Crystal  Space group  System  Functional  Remark  Result
amorphous HfO2 covered by Pb3Bi  -  -  ML-r2SCAN  a learned potential made the glass  unrelaxed work of separation 0.25 J/m²
La(111)/LaAlO3(11−20) (rhombohedral perovskite structure)  -  -  ML-r2SCAN+rVV10 with HSE06 band edges  -  electron barrier 0.92 eV
amorphous N0.8Nb0.2O1.7 on GaN  -  -  ML-r2SCAN with hybrid band edges  a learned potential made the glass; this method failed a lab check  electron barrier 1.60 eV
tetragonal Ca4 Hf1 O12 Ti3 (100)  I4mm, no. 107  -  ML-r2SCAN+rVV10  -  surface energy 1.43 J/m2
hexagonal Al1 N3 Sr3  P63/mmc, no. 194  strontium diffusion via vacancies, ion charge: 2, path: the easiest  ML-HSE06 on a learned potential's paths  -  migration barrier 0.93 eV
ZrSi–GaN(10-10) interface  -  -  ML-r2SCAN with HSE06 band edges  this method failed a lab check  electron barrier 0.80 eV
amorphous Al2O3 covered by crystalline NbZrC2, with 7 interfacial O atoms per nm²  -  -  ML-r2SCAN  a learned potential made the glass  unrelaxed work of separation 1.73 J/m²
tetragonal Ga2 La1 Sc1  P4/mmm, no. 123  -  ML-r2SCAN  -  bulk modulus 67 GPa
tetragonal Ca3Tb6Pa2H9C6  P4/mbm, no. 127  -  ML-r2SCAN  -  phonon-limited resistivity at 300 K 99 μΩ cm
monoclinic Al1 B1 Be1 Mn1 O6  P21/c, no. 14  cadmium substituting for manganese (Cd_{Mn})  ML-DD-RSH-CAM  further charges may be stable  transition level above valence band (0/-1) 1.64 eV
amorphous P0.9Zr0.1O2.45/4H-SiC insulator-semiconductor interface  -  -  ML-r2SCAN with hybrid band edges  a learned potential made the glass; this method failed a lab check  electron barrier 4.36 eV
GaAs0.9375P0.0625/In0.125Al0.25Ga0.625P on GaAs(001)  -  -  ML-HSE06 + spin-orbit coupling  this method failed a lab check  hole barrier from the first layer into the second 0.46 eV
Ge41Fe23Se36 glass  -  -  ML-r2SCAN with HSE06's shift  a learned potential made the glass; this method failed a lab check  predicted Tauc gap 1.22 eV
tetragonal Co1 Hf2 Zn1 (103)  P4/mmm, no. 123  -  ML-r2SCAN  -  surface energy 2.09 J/m2
interface of Si1−xGex (x = 0.78125) with Si1−xGex (x = 0.875), (110) orientation, at the in-plane lattice constant of Si  -  -  ML-HSE06 + spin-orbit coupling  this method failed a lab check  hole barrier from the first layer into the second -0.10 eV
Ag2GaFeS4  I-4  -  ML-r2SCAN  -  static permittivity 10.6